Approximate values from a learned model for real and hypothetical materials (not calculations):

ML-r²SCAN with HSE06 band edges predicts that AuIn2 on Ge(111) (remark: this method failed a lab check) has a Schottky barrier height for electrons of 0.70 eV.
ML-r²SCAN with HSE06 band edges gives ScAl3 on O-terminated diamond(110) (remark: this method failed a lab check) a Schottky barrier height for electrons of 3.15 eV.
ML-r²SCAN with HSE06 band edges gives 6H-SiC(000-1) contacted by palladium antimonide (remark: this method failed a lab check) a Schottky barrier height for electrons of 1.11 eV.
ML-r²SCAN with HSE06 band edges gives germanium(111) contacted by ZrNi3 (remark: this method failed a lab check) a Schottky barrier height for electrons of 0.49 eV.
ML-r²SCAN with HSE06 band edges predicts that ScAg on ZnO(000-1) (remark: this method failed a lab check) has a Schottky barrier height for electrons of -0.10 eV.
ML-r²SCAN with HSE06 band edges gives aluminum nitride (0001) contacted by zirconium trialuminide (remark: this method failed a lab check) a Schottky barrier height for electrons of 2.57 eV.
ML-r²SCAN with HSE06 band edges gives RuAl on 6H-SiC(0001) (remark: this method failed a lab check) a Schottky barrier height for electrons of 1.38 eV.
ML-r²SCAN with HSE06 band edges gives germanium(111) contacted by CaAu5 (remark: this method failed a lab check) a Schottky barrier height for electrons of 0.55 eV.